At the ML-r²SCAN+rVV10 level, Ca$_{4}$As$_{2}$S (space group I$\bar{4}$2d) shows a bulk modulus of 49.4 GPa.
According to ML-r2SCAN, Y3Rh2AgIn3 (space group P-62m) has a bulk modulus of 95 GPa.
At the ML-r2SCAN level, Be$_{2}$AgMg$_{3}$ (space group P4/mmm) shows a bulk modulus of 64 GPa.
At the ML-r2SCAN level, Ga$_{2}$Ta$_{5}$Sb (space group Fmmm) shows a bulk modulus of 192 GPa.
At the ML-r2SCAN level, Pd$_{8}$Zn$_{3}$Al$_{3}$Mg$_{2}$ (space group P$\bar{6}$2c) shows a bulk modulus of 137 GPa.
At the ML-r2SCAN level, IrScLiAs (space group F$\bar{4}$3m) shows a bulk modulus of 134 GPa.
According to ML-r2SCAN, Pt$_{3}$Os$_{2}$NiCe (space group P4/mmm) has a bulk modulus of 228 GPa.
According to ML-r²SCAN+rVV10, NaPO$_{2}$F$_{2}$ (space group C2/c) has a bulk modulus of 24.2 GPa.
At the ML-r2SCAN level, Zn$_{4}$Al$_{4}$La$_{3}$Ca (space group P3m1) shows a bulk modulus of 57 GPa.
At the ML-r²SCAN+rVV10 level, Ir$_{2}$RhS$_{5}$ (space group P$\bar{1}$) shows a bulk modulus of 145 GPa.
At the ML-r2SCAN level, V$_{3}$Hf$_{9}$Ba$_{11}$InN$_{24}$ (space group Cmm2) shows a bulk modulus of 109 GPa.
According to ML-r²SCAN+rVV10, RhVTe4 (space group Cm) has a bulk modulus of 39.4 GPa.
According to ML-r2SCAN, LaY2Ta6N9 (space group C2/m) has a bulk modulus of 256 GPa.
At the ML-r²SCAN+U level, AgCu3Cr4O12 (space group Im-3) shows a bulk modulus of 226 GPa.
According to ML-r²SCAN+U+rVV10, Al$_{3}$O$_{4}$ (space group C2/c) has a bulk modulus of 167 GPa.
At the ML-r²SCAN+U level, Pb7MnNb2O10 (space group C2/m) shows a bulk modulus of 55 GPa.